Properties predicted by machine learning:

Calculations on Y5Pt2Bi in I4/mcm with ML-r²SCAN yield a Drude plasma energy ħΩ_p of 2.02 eV.

Calculations on zinc metaborate in C2/c with ML-r2SCAN, quasi-harmonic to first order yield an α_V/3 at 300 K (r2SCAN) of 7.7 ppm/°C.

With ML-r2SCAN+rVV10 with HSE06 band edges, we obtain for the tin selenide monolayer/silver(100) interface (remark: this method failed a lab check) an electron barrier height of 0.58 eV.

With ML-r2SCAN with HSE06 band edges, we obtain for a film of La3S4 on 4H-SiC(0001) (remark: this method failed a lab check) an electron barrier height of 0.65 eV.

Calculations on the (110) surface of calcium metagermanate in I4/mcm with ML-r²SCAN yield a specific surface energy of 1.20 J/m2.

With ML-r²SCAN, we obtain for Ti5Ge2N8 in R-3m an estimated electronic band gap of 0.00 eV.

Calculations on lithium incorporated on the mercury sublattice in ordered Hg0.25Zn0.75Te in Pmn21 with ML-HSE (remark: further charges may be stable) yield a (0/1-) CTL above the VBM of 0.04 eV.

With ML-r2SCAN+rVV10 with HSE06 band edges, we obtain for the cubic platinum diphosphide (110)/silica(110) (I-42d) interface a ΔE_v (film relative to the substrate) of 3.37 eV.

Calculations on rhombohedral KErS2(10-14) on top of rock-salt cadmium oxide (100) with ML-r2SCAN+rVV10 (remark: this method failed a lab check) yield a work of separation W_sep of 0.99 J/m2.

With ML-HSE, we obtain for ZrAl3Ag5SeS8 in C2/m an optical permittivity ε_opt of 6.09.

Calculations on iridium(111) on a barium sulfate (100) substrate with ML-r2SCAN+rVV10 with HSE06 band edges yield an electron barrier height of 3.94 eV.

With ML-r2SCAN+U and HSE06, we obtain for CaTi8Sn15O32 in Cm an ε_s of 36.3.

Calculations on the (110) surface of Rh2ZrIn in Fm-3m with ML-RPBE yield a DFT-RPBE adsorption energy E_ads of N of -0.39 eV.

Calculations on V3Mn2Ru in I4/mmm with ML-HSE yield an estimated electronic band gap of 0.00 eV.

Calculations on the (211) surface of brownmillerite-type Sr2FeScO5 with ML-r²SCAN yield an ionization energy of 4.03 eV.

Calculations on Fr2Sn4TeI8 in I4/m with ML-HSEsol yield an ε_s of 22.3.

With ML-r²SCAN, we obtain for alumina with a crystalline Zr3HfN4 metal gate (remark: a learned potential made the glass; this method failed a lab check) a metal gate effective work function of 4.02 eV.

Calculations on GeTi3O8 in P-1 with ML-r²SCAN yield an electronic part of the relative permittivity at the r²SCAN level of 6.00.

Calculations on CsZnAs in P-3 with ML-r2SCAN+rVV10 yield a m_e* of 0.198 m_e.

Calculations on the (010) surface of SrAu2Ga5 in Immm with ML-r²SCAN yield a N adsorption energy (r2SCAN) of 0.17 eV.

With ML-r²SCAN, we obtain for CrNiBi2Ir7Au7 in C2/m a B_0 of 158 GPa.

With ML-r2SCAN+rVV10, we obtain for monoclinic strontium germanate (10-1) on top of tetragonal copper gallium diselenide (101) (remark: this method failed a lab check) a work of separation W_sep of 0.71 J/m2.

With ML-GGA-PBEsol, we obtain for Sc3Pb2N2 in R-3m a formation enthalpy of -1.27 eV per atom.

With ML-r2SCAN+rVV10, we obtain for amorphous (TiO2)0.611(Ta2O5)0.229(Bi2O3)0.16 (remark: a learned potential made the glass) a formation energy relative to the pure elements of -2.84 eV per atom.

Calculations on YCu2F8 in I422 with ML-HSE yield an estimated electronic band gap of 0.00 eV.

Calculations on tetragonal titanium trialuminide (112) on top of zinc-blende zinc telluride (110), lattice match 2 with ML-r2SCAN+rVV10 (remark: this method failed a lab check) yield a work of separation W_sep of 1.03 J/m2.

With ML-r²SCAN, we obtain for Al5Zn6Cu2Ag6Pt5 in P1 a formation enthalpy of -0.40 eV per atom.

With ML-r2SCAN with HSE06 band edges, we obtain for a native nitrogen interstitial in SrLaN2 in R-3m (remark: further charges may be stable) a (0/1-) CTL above the VBM of 0.98 eV.

With ML-r²SCAN, we obtain for La3NdTe2O4 in Cm (remark: without LO-TO splitting) a highest phonon wavenumber at q = 0 (without LO–TO splitting) of 464 cm-1.

Calculations on In3S in P42/n with ML-r²SCAN yield a B_0 of 32.1 GPa.

With ML-r2SCAN with HSE06 band edges, we obtain for interstitial P in BiAl2S4 in P4/nnc (in the growth that favours it most) (remark: further charges may be stable) a defect formation energy at mid-gap of 2.46 eV.

With ML-r2SCAN with hybrid band edges, we obtain for amorphous Sc0.8Sn0.2O1.6 on GaSb (remark: a learned potential made the glass; this method failed a lab check) an electron injection barrier of 1.57 eV.